Within ML-r²SCAN, Y2Al2PPd [Fmmm] is found to have an enthalpy of formation of -1.00 eV atom⁻¹.
Tm2ZrS5 [Pnma] was studied in ML-r2SCAN+rVV10, where its enthalpy of formation equals -2.21 eV atom⁻¹.
Within ML-r²SCAN, RuZrSc2 [P4/mmm] is found to have an enthalpy of formation of -0.32 eV atom⁻¹.
Within ML-r²SCAN, Sn7Mn5Sc [I4/m] is found to have an enthalpy of formation of -0.06 eV atom⁻¹.
RuTiMgSi [F-43m] was studied in ML-vdW-DF-cx, where its enthalpy of formation equals -0.46 eV atom⁻¹.
Ta6B4C5 [P-3m1] was studied in ML-r²SCAN, where its enthalpy of formation equals -0.59 eV atom⁻¹.
Within ML-r²SCAN, Ca12O3Se2 [Pm] is found to have an enthalpy of formation of -1.58 eV atom⁻¹.
SnPuRbCl6 [P312] was studied in ML-HSE06+D3, where its enthalpy of formation equals -1.93 eV atom⁻¹.
Within ML-GGA-PBEsol, Cr6C5N [Pmm2] is found to have an enthalpy of formation of -0.25 eV atom⁻¹.
MgCeCsS3 [P3m1] was studied in ML-r2SCAN+rVV10, where its enthalpy of formation equals -1.93 eV atom⁻¹.
Within ML-r²SCAN, Ni2Pt8As [P4/mmm] is found to have an enthalpy of formation of -0.11 eV atom⁻¹.
Cd2BeTe3 [P42/mnm] was studied in ML-r2SCAN+rVV10, where its enthalpy of formation equals -0.44 eV atom⁻¹.
CdAsP [Pna21] was studied in ML-r²SCAN, where its enthalpy of formation equals -0.16 eV atom⁻¹.
LaVHg [Cmme] was studied in ML-HSE06+D3, where its enthalpy of formation equals -0.20 eV atom⁻¹.
Rh3Fe2Ti [Cmmm] was studied in ML-r²SCAN, where its enthalpy of formation equals -0.47 eV atom⁻¹.
Zn3Ga3Br8 [R3m] was studied in ML-r2SCANh, where its enthalpy of formation equals -0.79 eV atom⁻¹.